Properties predicted by machine learning for possibly hypothetical materials (not calculations)

Calculations on cubic La3Bi5O12 (I-43m, #217) with ML-r2SCAN shifted to the HSE06 gap yield a direct absorption at 589 nm of 0.0 per μm.
Calculations on triclinic Si22H24N2O6 (P-1, #2) with ML-r2SCAN+rVV10 shifted to the HSE06 gap yield a direct absorption at 589 nm of 0.0 per μm.
Calculations on triclinic RbNbO(P2O7) (P-1, #2) with ML-r2SCAN shifted to the HSE06 gap yield a direct absorption at 589 nm of 0.0 per μm.
With ML-r2SCAN+U shifted to the HSE06 gap, we obtain for tetragonal LaAgMo2O8 (I-4, #82) a direct absorption at 589 nm of 0.0 per μm.